## Sr₁₅Y₁₅Sc₃U₂S₄₀ [#99]
ML-r2SCAN results
elastic constant C11: 114 GPa

## Sr₃In₂WO₉ [#71]
ML-r2SCAN results
elastic constant C11: 253 GPa